Rough figures, taken from calculations and perturbed at random

| formula | space group | system | functional | remark | result |
|---|---|---|---|---|---|
| Mo | Im-3m | B in interstitial configuration, bcc | approximate r2SCAN | - | energy barrier for diffusion (excluding formation) (in all three dimensions) 1.09 eV |
| Cu2O | Pn-3m | interstitially diffusing Ar carrying total charge 0, cuprite | approximate r2SCAN | - | migration barrier (in all three dimensions) 0.21 eV |
| ZnTe | F-43m | He(i) [0], zinc-blende | approximate r2SCAN | - | long-range migration barrier (in all three dimensions) 0.5 eV |
| ZrO2 | P42/nmc | Na_i with charge +1, tetragonal | approximate r2SCAN | With this defect the whole of the smaller supercell can distort from the tetragonal structure, and fall in r2SCAN by 0.2 eV; The lowest form's or the saddle's largest moves, in the smaller cell and then in HSE06, add up to over 0.8 Å, so HSE06's value is less sure | migration barrier (in all three dimensions) 2.69 eV |
| fcc Ni | - | He(i) | approximate r2SCAN | - | migration energy (in all three dimensions) 0.38 eV |
| ZrSiO4 | I41/amd | interstitially diffusing Ta with charge +5, zircon-type | approximate HSE06 | - | long-range migration barrier (along [0 0 1]) 1.96 eV |
| ZrN | - | Pd_Zr-V_Zr pair, rock-salt | approximate r2SCAN | - | rate-limiting migration barrier (in all three dimensions) 2.56 eV |
| HfO2 | Pca21 | La atom at an interstitial site with charge +3, polar orthorhombic | approximate r2SCAN | In r2SCAN a form with the displaced host atom further from the guest, or the host further rearranged, lies up to 0.3 eV below the lowest compact form; The r2SCAN search in 96 sites also met a path whose top is at only about 2.9 eV | long-range migration barrier (along [0 0 1]) 2.88 eV |
| diamond | - | Mo in interstitial configuration with charge 0 | approximate r2SCAN | At the highest saddle the closed shell isn't the lowest electronic state | migration energy (in all three dimensions) 4.41 eV |
| bixbyite Sc2O3 | - | interstitial K atoms in the +1 charge state | approximate r2SCAN | - | diffusion barrier (in all three dimensions) 1.95 eV |
| BN | P63/mmc | vacancy-assisted P on N sites (with V_N) in charge state +1, hexagonal | approximate HSE06 | - | rate-limiting migration barrier (within the (0 0 1) plane) 5.64 eV |
| Ga2O3 | C2/m | +5 state of mobile interstitial As, β-phase | approximate r2SCAN | r2SCAN's barrier changed by +0.31 eV from the smaller supercell to the larger, so it may not be converged in the cell's size; In r2SCAN a form with the displaced host atom further from the guest, or the host further rearranged, lies up to 0.4 eV below the lowest compact form | migration barrier (along [0 0 1]) 0.98 eV |
| Pt | Fm-3m | vacancy-assisted Sn on Pt sites (with V_Pt), fcc | approximate r2SCAN | - | migration energy (in all three dimensions) 1.54 eV |
| Y2O3 | Ia-3 | Pd in interstitial configuration, q = 0, bixbyite | approximate r2SCAN | - | migration barrier (in all three dimensions) 0.31 eV |